{"compound": "Cu4ZnO3", "space_group": "C2", "method": "ML-hybrid DFT (HSE06)", "estimated band gap [eV]": 1.69}